1. MgIn3Ge (magnesium indium germanide) [P21/c, monoclinic]: ML-r2SCAN meta-GGA predicted electronic band gap 0.0 eV
2. Ba18NiHf8O36 [I4/mmm], at 300 K: ML-r2SCAN meta-GGA phonon thermal conductivity of the isotopically pure crystal 3 W m-1 K-1